ScV$_2$B$_4$ (No. 71); ML-r2SCAN; lowest of the three principal unscreened plasma energies: 3.1 eV